Compound & Space group & Theory & Remark & Result \\
\hline
Sn2SbS2I3 & Cmc21 & ML-r2SCAN+rVV10 & - & estimated least direct gap 1.37 eV \\
TiMoNbZn & Pmmm & ML-r2SCAN & - & universal anisotropy index 0.46 \\
NdCr₁₂Si₆ & R-3m & ML-r2SCAN & 4f moments left out & spin polarisation of current 3 % \\
VMnGa₅ & P4/mmm & ML-r2SCAN & - & density 6.82 g/cm³ \\
Zr5Au4Co & P4/mmm & ML-r2SCAN & - & elastic constant (C44) 57.4 GPa \\
Ca₃ScHf₂As₆ & C2/m & ML-r2SCAN & - & rms Fermi velocity 5.81 ×10⁵ m/s \\
V₅Zn₄Mo₅W₄ & C2/m & ML-r2SCAN & - & elastic constant (C66) 83.9 GPa \\
KLi₄Sr₃F₁₂ & R3 & ML-r2SCAN & - & interband ε2 (1 eV) 0.561 \\